Machine-learning estimates, not calculations

{"formula": "R3m MoS2 (0001) covered by Pm-3m CuAu3 (100)", "xc": "surrogate r2SCAN+rVV10", "remark": "this method failed a lab check: work of separation", "work of separation [J/m²]": 1}
{"formula": "Fmmm Rb2P3 (111) covered by P63/mmc Cd (10-11)", "xc": "surrogate r2SCAN+rVV10", "remark": "this method failed a lab check: work of separation", "work of separation [J/m²]": 0.5}
{"formula": "Fm-3m TiC (100) covered by Cmcm YSi (001)", "xc": "surrogate r2SCAN+rVV10", "work of separation [J/m²]": 1.9}
{"formula": "R-3 Mo3Te4(10-11) on P6222 NbGe2(10-11)", "xc": "surrogate r2SCAN+rVV10", "work of separation [J/m²]": 1.2}